Within ML-r2SCAN+D3, a-As25Si5Sb9S39Te22 (remark: a learned potential made the glass) is found to have a formation energy of -0.11 eV/atom.

Within ML-r2SCAN, amorphous 63SiO2–28MgO–9TiO2 (mol%) (remark: a learned potential made the glass) is found to have a formation energy of -2.93 eV/atom.

amorphous As70Sr16La14 oxide was studied in ML-r2SCAN (remark: a learned potential made the glass), where its formation energy equals -2.31 eV/atom.

a-Si0.63La0.18Sr0.16Al0.03O0.96N0.517 was studied in ML-r2SCAN (remark: a learned potential made the glass), where its formation energy equals -2.46 eV/atom.

Within ML-r2SCAN, amorphous 66SiO2–34SrO (mol%) (remark: a learned potential made the glass) is found to have a formation energy of -3.07 eV/atom.

amorphous Si16As16Te68 was studied in ML-r2SCAN+D3 (remark: a learned potential made the glass), where its formation energy equals 0.07 eV/atom.

a-Sb21Te39Se40 was studied in ML-r2SCAN+D3 (remark: a learned potential made the glass), where its formation energy equals -0.02 eV/atom.

a-Ti0.52Si0.48O1.128N0.581 was studied in ML-r2SCAN (remark: a learned potential made the glass), where its formation energy equals -2.24 eV/atom.

Within ML-r2SCAN, amorphous 62.4SiO2–31.7SrO–5.8Al2O3 (mol%) (remark: a learned potential made the glass) is found to have a formation energy of -3.09 eV/atom.

amorphous Al51Si49 oxynitride with 5% N was studied in ML-r2SCAN (remark: a learned potential made the glass), where its formation energy equals -2.88 eV/atom.

Within ML-r2SCAN, amorphous Ti46Si43Y11 oxide (remark: a learned potential made the glass) is found to have a formation energy of -3.05 eV/atom.

amorphous Si60Al37Sr3 oxynitride with 20% N was studied in ML-r2SCAN (remark: a learned potential made the glass), where its formation energy equals -2.56 eV/atom.

amorphous Sb28S72 was studied in ML-r2SCAN+D3 (remark: a learned potential made the glass), where its formation energy equals -0.09 eV/atom.

a-As48Ge9Te43 was studied in ML-r2SCAN+D3 (remark: a learned potential made the glass), where its formation energy equals 0.11 eV/atom.

Within ML-r2SCAN, amorphous Al80Y20 oxynitride with 35% N (remark: a learned potential made the glass) is found to have a formation energy of -2.53 eV/atom.

Within ML-r2SCAN+D3, a-Ta13Ge10Sb6Te71 (remark: a learned potential made the glass) is found to have a formation energy of -0.09 eV/atom.